Task: estimate the ML-DFT-r2SCAN result for NaMg6GaO8 (P4/mmm).
Answer: shear modulus 121 GPa

Task: estimate the ML-r2SCAN+D4 result for Y11Hf3InSe24 (P1, triclinic).
Answer: shear modulus 26.3 GPa

Q: What does ML-DFT-r2SCAN give for Tc2Os3C (P63/mmc, hexagonal)?
A: The shear modulus is 244 GPa.

Q: What does ML-DFT-r2SCAN give for Ir16Ga15Sb (Cm, monoclinic)?
A: The shear modulus is 71 GPa.